ML estimates for known or invented materials (not calculations)

When Ca₄FeLa₄O₁₄Ti₂ in I4/mmm is calculated with ML-r²SCAN+U (remark: without LO-TO splitting), the highest Γ-point phonon frequency is 723 1/cm.

When HgNi₂S₄Si in Pmn2₁ is calculated with ML-r2SCAN (remark: without LO-TO splitting), the highest Γ-point phonon frequency is 529 1/cm.

When BaLa7Mg5Nb3O24 in P1 is calculated with ML-HSE06 (remark: without LO-TO splitting), the highest Γ-point phonon frequency is 782 1/cm.

When BaGd₂Te₄ in Pnma is calculated with ML-r²SCAN+rVV10 (remark: without LO-TO splitting), the highest Γ-point phonon frequency is 162 1/cm.

We ran ML-r2SCAN on AgO₈TbTe₂ in C2/m (remark: without LO-TO splitting) and found that its highest Γ-point phonon frequency is 819 1/cm.

When C₅H₉Br₂NaO₆ in P1̄ is calculated with ML-r²SCAN+rVV10 (remark: without LO-TO splitting), the highest Γ-point phonon frequency is 3624 1/cm.

We ran ML-r²SCAN+rVV10 on Sc₂H₃₆Pt₃C₁₈Se₆Cl₉ in Cc (remark: without LO-TO splitting) and found that its highest Γ-point phonon frequency is 3199 1/cm.

We ran ML-r²SCAN+rVV10 on SbSi in C2/m (remark: without LO-TO splitting) and found that its highest Γ-point phonon frequency is 489 1/cm.

We ran ML-r2SCAN on AuCu₂Ni₉ in P4/mmm (remark: without LO-TO splitting) and found that its highest Γ-point phonon frequency is 302 1/cm.

We ran ML-r²SCANh on AcGaMgO₄ in P2/m (remark: without LO-TO splitting) and found that its highest Γ-point phonon frequency is 722 1/cm.

When Zr2Sn5Ge6S17 in P1 is calculated with ML-r²SCAN+rVV10 (remark: without LO-TO splitting), the highest Γ-point phonon frequency is 373 1/cm.

We ran ML-r²SCANh on NaPO3 in R-3c (remark: without LO-TO splitting) and found that its highest Γ-point phonon frequency is 1288 1/cm.

When KAl(NH2)4 in P4/n is calculated with ML-r²SCAN+rVV10 (remark: without LO-TO splitting), the highest Γ-point phonon frequency is 3710 1/cm.

We ran ML-r2SCAN on barium orthotitanate in Fddd (remark: without LO-TO splitting) and found that its highest Γ-point phonon frequency is 779 1/cm.

We ran ML-r2SCAN on AlBi₂GaO₆ in P2₁/c (remark: without LO-TO splitting) and found that its highest Γ-point phonon frequency is 662 1/cm.

We ran ML-r2SCAN on NbO₅Ti₄ in C2/m (remark: without LO-TO splitting) and found that its highest Γ-point phonon frequency is 575 1/cm.